Machine-learning estimates, not calculations

At the ML-predicted r2SCAN+rVV10 level, strontium chloride (111) on top of sodium phosphide (0001) shows a work of separation of 0.44 J/m². According to ML-predicted r2SCAN+rVV10, scandium fluoride (110) on top of trigonal lanthanum oxide (01-11) has a work of separation of 1.18 J/m². At the ML-predicted r2SCAN+rVV10 level, tin(100) on top of Ba2ZnBi2(011) (remark: this method failed a lab check: work of separation) shows a work of separation of 0.94 J/m². At the ML-predicted r2SCAN+rVV10 level, magnesium aluminate (110) on top of gallium phosphide (110) shows a work of separation of 1.13 J/m². At the ML-predicted r2SCAN+rVV10 level, Fm-3m Co(100) on P-1 Bi4O7(010) (remark: this method failed a lab check: work of separation) shows a work of separation of 1.24 J/m². At the ML-predicted r2SCAN+rVV10 level, hafnium pentatelluride (021) on top of tungsten carbide (10-11) shows a work of separation of 2.06 J/m². At the ML-predicted r2SCAN+rVV10 level, IrGe4(10-11) on top of indium(101) shows a work of separation of 1.28 J/m². At the ML-predicted r2SCAN+rVV10 level, niobium(110) in contact with rhombohedral MoB2-structured molybdenum diboride (10−14) (remark: this method has passed no lab check, and failed one on pairs that react) shows a work of separation of 5.09 J/m². According to ML-predicted r2SCAN+rVV10, Sr(111) on PtCoO2(11−20) (delafossite structure) (remark: this method has passed no lab check, and failed one on pairs that react) has a work of separation of 2.77 J/m². According to ML-predicted r2SCAN+rVV10, P63/mmc K3As(0001) on R-3 CaSnO3(0001) has a work of separation of 1.32 J/m². At the ML-predicted r2SCAN+rVV10 level, SmRh(110) on top of Nb3Al2C(110) shows a work of separation of 3.25 J/m². According to ML-predicted r2SCAN+rVV10, scandium trialuminide (110) on top of copper tantalum selenide (110) (remark: this method failed a lab check: work of separation) has a work of separation of 1.59 J/m². At the ML-predicted r2SCAN+rVV10 level, P4/mcc NbTe4(100) on P-62m TaN(11-20) shows a work of separation of 0.45 J/m². According to ML-predicted r2SCAN+rVV10, P42/mnm MgTa2O6(100) on I41/amd YPO4(110) has a work of separation of 1.67 J/m². According to ML-predicted r2SCAN+rVV10, zirconium carbide (100) on top of potassium peroxide (110) (remark: this method failed a lab check: work of separation) has a work of separation of 0.8 J/m². At the ML-predicted r2SCAN+rVV10 level, Li(110) on ZrSiO4(100) (zircon structure) (remark: this method failed a lab check: a work of adhesion's change between two substrates) shows a work of separation of 1.25 J/m². At the ML-predicted r2SCAN+rVV10 level, Ru2Si(010) on top of pentatitanium trisilicide (10-10) shows a work of separation of 5.11 J/m². At the ML-predicted r2SCAN+rVV10 level, β-MoTe2(001) on top of hafnium(10-11) shows a work of separation of 1.84 J/m². At the ML-predicted r2SCAN+rVV10 level, platinum(111) in contact with B-type pentoxide-structured tantalum pentoxide (111) (remark: this method failed a lab check: a work of adhesion's change between two substrates) shows a work of separation of 1.05 J/m². According to ML-predicted r2SCAN+rVV10, α-W(111) on top of BaAgP(0001) (remark: this method failed a lab check: work of separation) has a work of separation of 0.96 J/m². According to ML-predicted r2SCAN+rVV10, SrPd2(111) on top of boron phosphide (111)B (remark: this method failed a lab check: work of separation) has a work of separation of 2.21 J/m². According to ML-predicted r2SCAN+rVV10, P4/mmm MnIr(110) on P-3m1 CaZn2P2(0001) (remark: this method failed a lab check: work of separation) has a work of separation of 2.53 J/m². At the ML-predicted r2SCAN+rVV10 level, HfRu(111) on top of molybdenum(110) shows a work of separation of 4.83 J/m². At the ML-predicted r2SCAN+rVV10 level, MgPd(111) on top of potassium hexachloropalladate(IV) (111) (remark: this method failed a lab check: work of separation) shows a work of separation of 1.58 J/m². At the ML-predicted r2SCAN+rVV10 level, P63/mcm Hf5Si3(0001) on P-3m1 SiTe2(0001) shows a work of separation of 2.7 J/m². According to ML-predicted r2SCAN+rVV10, tetrairon nitride (100) on top of Cu2ZnGeTe4(001) (remark: this method failed a lab check: work of separation) has a work of separation of 2.44 J/m². At the ML-predicted r2SCAN+rVV10 level, BiTi8O7(010) on top of α-W(100) shows a work of separation of 4.09 J/m². At the ML-predicted r2SCAN+rVV10 level, niobium(110) in contact with tantalum nitride (10−10) (tungsten carbide type) (remark: this method has passed no lab check, and failed one on pairs that react) shows a work of separation of 3.84 J/m². At the ML-predicted r2SCAN+rVV10 level, Fddd TiSi2(111) on P63/mmc RhTe(10-11) shows a work of separation of 2.54 J/m². At the ML-predicted r2SCAN+rVV10 level, barium fluoride (110) on top of lithium orthoniobate (110) shows a work of separation of 0.84 J/m². According to ML-predicted r2SCAN+rVV10, Zr(0001) on N-ended Ti3AlN(001) (antiperovskite structure) (remark: this method has passed no lab check, and failed one on pairs that react) has a work of separation of 3.61 J/m². At the ML-predicted r2SCAN+rVV10 level, Pm-3m TmIn3(100) on P-4m2 HgCdTe2(100) [zincblende (110)] (remark: this method failed a lab check: work of separation) shows a work of separation of 1.13 J/m².